README: all listed values are machine-learned estimates of what the stated method would give and should not be cited as calculations or measurements. Some random noise has been added.

Question: For Ti at an interstitial site added to a vacancy decorated with one Al on adjacent substitutional sites in silicon, what is the capture energy (drop in energy on adding one neutral interstitial to the neutral cluster) in ML-HSE06? Answer: about 2.2 eV.
ML-HSE06 | SiGe with H substituting for Ge sitting right next to S at an interstitial site (remark: all defects neutral) | defect-pair binding energy | 3.2 eV
We consider Sc occupying one Si site and the Zr interstitial on neighbouring sites in SiGe, for which the ML-HSE06 binding energy (energy released when two neutral defects form a neutral pair) is 2.3 eV.
The short answer is that the ML-HSE06 pair binding energy (neutral charge states, negative if unbound) for Fe occupying one Si site next to the S_i defect in silicon is about 1.4 eV.
ML-HSE06 puts the complex binding energy (sum of the two neutral formation energies minus that of the neutral pair) for Si (Fd-3m) containing one Ru atom in place of a host Si atom and a substitutional Al atom as nearest neighbours at 0.21 eV.
If you need the pair dissociation energy (energy needed to split the neutral pair into isolated neutral defects) for a defect pair in SiGe, ordered as zinc blende (the real alloy is random) with Au at a site normally held by Si next to La on the Si sublattice, ML-HSE06 gives 1.03 eV.
For interstitial Zr as a nearest neighbour of a single Li interstitial in Si, ML-HSE06 gives the binding energy (drop in energy from two distant neutral defects to one neutral pair) as about 0.52 eV.
For a defect pair in SiGe with the In-on-Ge substitution next to the Hf_Si substitutional defect, the pair binding energy (energy of the isolated neutral defects minus that of the neutral pair) at the ML-HSE06 level of theory is about -0.32 eV.
System: Sc substituting for Si next to a single F interstitial in silicon; functional: ML-HSE06; pairing energy (isolated neutral defects minus neutral pair, positive if bound): 2.20 eV.
Property: association energy (energy released on pairing, with all species neutral); system: the Zr_Ge substitutional defect adjacent to Ta on the Ge sublattice in SiGe (F-43m); ML-HSE06 value: 1.0 eV.
The ML-HSE06 prediction for the pair binding energy (energy of the isolated neutral defects minus that of the neutral pair) of the 1NN complex of a substitutional Mo atom with substitutional Ta in silicon is about 3.41 eV.
ML-HSE06 puts the neutral binding energy (referenced to the two isolated neutral defects, positive if pairing is favoured) for the nearest-neighbour pair of the Fe interstitial and Sn occupying one Ge site in germanium at 0.45 eV.
